Rough figures, taken from calculations and perturbed at random

zinc-blende CdTe in F-43m, As on Te's site next to P on Te's site
functional: approximate hybrid DFT (HSE06)
remark: a lower state of As_Te–P_Te(+1) may be missing
(+/2+) CTL above the VBM: 0.53 eV

hexagonal germanium dioxide, Al–Si defect pair (Al$_\text{Ge}$–Si$_\text{Ge}$)
functional: approximate hybrid DFT (HSE06)
(-/0) CTL above the VBM: 1.77 eV

diamond cubic silicon in Fd$\bar{3}$m, B–Ni defect pair (B$_\text{Si}$–Ni$_\text{i}$)
functional: approximate hybrid DFT (HSE06)
E$_{b}$ (n-type limit, E$_{F}$ = E$_{c}$, positive = bound): 0.09 eV

β-Ga2O3 in C2/m, Ca on Ga's site next to Zr on Ga's site
functional: approximate hybrid DFT (HSE06)
(0/+) CTL above the VBM: 0.4 eV

α-tin monoxide, Ga–Na defect pair (Ga$_\text{Sn}$–Na$_\text{Sn}$)
functional: approximate hybrid DFT (HSE06)
E$_{b}$ (p-type limit, E$_{F}$ = E$_{v}$, positive = bound): 0.24 eV

m-zirconia, Al–Sr defect pair (Al$_\text{Zr}$–Sr$_\text{Zr}$)
functional: approximate hybrid DFT (HSE06)
remark: the host may rearrange around Al_Zr–Sr_Zr(0); the host may rearrange around Al_Zr(+1); the host may rearrange around Sr_Zr(+2)
E$_{b}$ (Fermi level at the host's own trapped hole's level, positive = bound): 0.73 eV

monoclinic hafnium oxide, Y–F defect pair (Y$_\text{Hf}$–F$_\text{i}$)
functional: approximate hybrid DFT (HSE06)
remark: the host may rearrange around Y_Hf–F_i(-1); Y_Hf–F_i can rearrange into a lower defect; the host may rearrange around F_i(0); F_i can rearrange into a lower defect
E$_{b}$ ((Y$_\text{Hf}$-F$_\text{i}$)′ from Y$_\text{Hf}$′ + F$_\text{i}^{×}$, positive = bound): 0.64 eV

zinc-blende gallium arsenide, As–Sn defect pair (As$_\text{Ga}$–Sn$_\text{Ga}$)
functional: approximate hybrid DFT (HSE06)
E$_{b}$ ((As$_\text{Ga}$-Sn$_\text{Ga}$)$^{••}$ from As$_\text{Ga}^{•}$ + Sn$_\text{Ga}^{•}$, positive = bound): -0.34 eV

rhombohedral LaAlO3 in R-3c, Mg on Al's site next to Si on Al's site
functional: approximate hybrid DFT (HSE06)
E$_{b}$ ((Mg$_\text{Al}$-Si$_\text{Al}$)$^{×}$ from Mg$_\text{Al}$′ + Si$_\text{Al}^{•}$, positive = bound): 0.26 eV

α-Al2O3 in R-3c, Mg on Al's site next to a vacancy of Al
functional: approximate hybrid DFT (HSE06)
remark: Mg_Al–v_Al(+1) can rearrange into a lower defect; the host may rearrange around Mg_Al–v_Al(+1); Mg_Al–v_Al can rearrange into a lower defect; v_Al(+2) can rearrange into a lower defect; the host may rearrange around v_Al(+2); v_Al can rearrange into a lower defect
E$_{b}$ ((Mg$_\text{Al}$-v$_\text{Al}$)$^{•}$ from Mg$_\text{Al}$′ + v$_\text{Al}^{••}$, positive = bound): 1.13 eV

α-quartz SiO2 in P3221, F on O's site next to Sn on Si's site
functional: approximate hybrid DFT (HSE06)
remark: the host may rearrange around F_O(0)
E$_{b}$ (neutral pair from neutral constituents, positive = bound): 2.45 eV

SnO2 in P42/mnm, Be migration by the interstitial mechanism, rutile, charge +2
functional: approximate hybrid DFT (HSE06)
migration energy barrier along the [0 0 1] direction: 1.07 eV